Approximate values from a learned model.

AgTe$_2$N$_6$F$_2$ (P2$_1$/c) / ML-r²SCAN (remark: without LO-TO splitting) / maximum zone-center phonon frequency (no LO-TO splitting): 1723 cm^-1